Estimates, from a fitted model

# ML-estimated ΔH_f [eV/atom]
Ba2As2O7 | -2.39
InC2 | 0.47
VNiLiS4 | -0.90
BaO6 | -0.81
HoBr | -1.53
K3CaH6F11 | -2.48
Tb4K6H6S3O21 | -2.34
SSc0.01Zn0.99 | -1.07
ZrCa2H5SN3 | -1.00
NiPO5H3 | -1.65
Ca0.85Fe0.15O | -2.98
Mn3Ba3GeO11 | -2.50
Pd5Ni7 | -0.04
PbK2S3 | -0.88
F2Hf | -3.06
Sr2FeO6Se (I4/m) | -2.21
CrNiO2 | -1.70
CsBr4Cl5 | -0.55
Sc2SiO4F2 | -3.81
PAu2 | 0.00
Hf4ReCl6 | -1.56
Cd2K2Se3O12 | -1.27
ZrNa2O3 (C2/c, #15) | -2.88
Ag2SnCl6 | -0.94